Surrogate-model predictions

At the estimated hybrid DFT (HSE06) level, the Bi-Pd pair (Bi_Si–Pd_Si) in diamond cubic elemental silicon (#227) (remark: shallow levels aren't counted) shows a (+/0) thermodynamic transition level above the valence band edge of 0.5 eV.
According to estimated hybrid DFT (HSE06), the C-Fe pair (C_i–Fe_i) in monoclinic hafnium dioxide (#14) (remark: shallow levels aren't counted) has a (2+/+) thermodynamic transition level above the valence band edge of 2.78 eV.
According to ML-hybrid DFT (HSE06), the Fe-vacancy pair (Fe_Si–V_Si) in low quartz (silicon dioxide) (remark: shallow levels aren't counted) has a (2+/+) thermodynamic transition level above the valence band edge of 0.29 eV.
At the estimated hybrid DFT (HSE06) level, the Sc-Si pair (Sc_Hf–Si_Zr) in monoclinic hafnium zirconate (#7) (compositionally ordered alloy) (remark: shallow levels aren't counted) shows a (-/2-) thermodynamic transition level above the valence band edge of 5.17 eV.
According to estimated hybrid DFT (HSE06), the Sr-Mn pair (Sr_Zr–Mn_i) in monoclinic zirconium oxide (remark: shallow levels aren't counted) has a (+/0) thermodynamic transition level above the valence band edge of 2.4 eV.
At the ML-hybrid DFT (HSE06) level, the H-N pair (H_C–N_Si) in 4H-carborundum (remark: shallow levels aren't counted) shows a (+/0) thermodynamic transition level above the valence band edge of 0.71 eV.
At the estimated hybrid DFT (HSE06) level, the O-Re pair (O_Ga–Re_Ga) in β-gallia (remark: shallow levels aren't counted) shows a (-/2-) thermodynamic transition level above the valence band edge of 4.08 eV.
At the ML-predicted hybrid DFT (HSE06) level, Fe on Al's site next to Ti on Al's site in wurtzite AlN (P63mc) (remark: shallow levels aren't counted) shows a (+/0) thermodynamic transition level above the valence band edge of 2.6 eV.
According to ML-estimated hybrid DFT (HSE06), interstitial N next to interstitial Na in wurtzite GaN (P63mc) (remark: shallow levels aren't counted) has a (2+/+) thermodynamic transition level above the valence band edge of 1.18 eV.
According to surrogate hybrid DFT (HSE06), the F-N pair (F_O–N_O) in tetragonal strontium titanium oxide (remark: shallow levels aren't counted) has a (3+/0) thermodynamic transition level above the valence band edge of 1.56 eV.
According to ML-hybrid DFT (HSE06), the La-F pair (La_C–F_i) in diamond (carbon) (remark: shallow levels aren't counted) has a (-/2-) thermodynamic transition level above the valence band edge of 4.32 eV.